| formula | method | remark | result |
|---|---|---|---|
| Pna21 MgGeN2(010) on C2/c BiO2(100) | ML-r²SCAN+rVV10 with HSE06 band edges | - | band offset VBM(MgGeN2) − VBM(BiO2) 0.78 eV |
| AlAs(110) on Ga2Se3(010) | ML-r²SCAN+rVV10 with HSE06 band edges | - | band offset VBM(AlAs) − VBM(Ga2Se3) 0.36 eV |
| IrP3(100) on Zn2V2O7(021) | ML-r²SCAN+rVV10 with HSE06 band edges | - | band offset VBM(IrP3) − VBM(Zn2V2O7) 3.35 eV |
| Lu2Ti2O7(110) on BeO(10-10) | ML-r²SCAN+rVV10 with HSE06 band edges | - | band offset VBM(Lu2Ti2O7) − VBM(BeO) 0.14 eV |
| Ge4As2Te7(0001) on SnF4(001) | ML-r²SCAN+rVV10 with HSE06 band edges | - | band offset VBM(Ge4As2Te7) − VBM(SnF4) 5.51 eV |
| CaF2(111) on BaTiSi3O9(0001) | ML-r²SCAN+rVV10 with HSE06 band edges | - | band offset VBM(CaF2) − VBM(BaTiSi3O9) -2.32 eV |
| TiCoSb(110) on SiSe2(010) | ML-r²SCAN+rVV10 with HSE06 band edges | - | band offset VBM(TiCoSb) − VBM(SiSe2) 1.22 eV |
| NaLuS2(0001) on SiO2(001) (I-42d) | ML-r²SCAN+rVV10 with HSE06 band edges | - | band offset VBM(NaLuS2) − VBM(SiO2) 4.16 eV |
| I-42d AgInS2(110) on Pm-3m KHgF3(110) | ML-r²SCAN+rVV10 with HSE06 band edges | - | band offset VBM(AgInS2) − VBM(KHgF3) 1.09 eV |
| ScF3(100) on Ba2OTe(001) | ML-r²SCAN+rVV10 with HSE06 band edges | - | band offset VBM(ScF3) − VBM(Ba2OTe) -6.11 eV |
| Sc2O2S(0001) on As2Te3(201) | ML-r²SCAN+rVV10 with HSE06 band edges | - | band offset VBM(Sc2O2S) − VBM(As2Te3) -0.79 eV |
| SrZnF4(001) on tetragonal HfO2(001) | ML-r²SCAN+rVV10 with HSE06 band edges | - | band offset VBM(SrZnF4) − VBM(HfO2) -1.82 eV |
| BaBr2(001) on ZnPdF6(12-32) | ML-r²SCAN+rVV10 with HSE06 band edges | - | band offset VBM(BaBr2) − VBM(ZnPdF6) 2.76 eV |
| ScN(100) on RbErS2(0001) | ML-r²SCAN+rVV10 with HSE06 band edges | 4f levels left out | band offset VBM(ScN) − VBM(RbErS2) -0.84 eV |
| TlCl(100) on SmSF(001) | ML-r²SCAN+rVV10 with HSE06 band edges | 4f levels left out | band offset VBM(TlCl) − VBM(SmSF) 1.29 eV |
| R-3m CsICl2(01-12) on Fm-3m MgS(100) | ML-r²SCAN+rVV10 with HSE06 band edges | - | band offset VBM(CsICl2) − VBM(MgS) -1.25 eV |